the Zr₂Si/β-Ga₂O₃(001) contact was studied in ML-r2SCAN, where its interface energy equals -2.62 J/m².
Within ML-r2SCAN, the ErAu/Si(110) contact is found to have an interface energy of 0.49 J/m².
the ErGa₂/Ge(001) contact was studied in ML-r2SCAN, where its interface energy equals 0.40 J/m².
Within ML-r2SCAN, AuGa2 on AlAs(110) is found to have an interface energy of 0.80 J/m².
Within ML-r2SCAN, NbCr2 on AlN(000-1) is found to have an interface energy of 2.73 J/m².
Within ML-r2SCAN, the OsO₂/BAs(110) contact is found to have an interface energy of -2.10 J/m².
Within ML-r2SCAN, the RhO₂/InAlAs₂(001) contact is found to have an interface energy of -4.57 J/m².
the NiZn/AlN(0001) contact was studied in ML-r2SCAN, where its interface energy equals 1.95 J/m².
Within ML-r2SCAN, the Ta₂Co/InAlP₂(110) contact is found to have an interface energy of 0.64 J/m².
Within ML-r2SCAN, the PdGe/F-terminated diamond(111) contact is found to have an interface energy of -4.53 J/m².
the WP₂/AlGaSb₂(110) contact was studied in ML-r2SCAN, where its interface energy equals 1.30 J/m².
the NiSi/InGaAs₂(110) contact was studied in ML-r2SCAN, where its interface energy equals 1.22 J/m².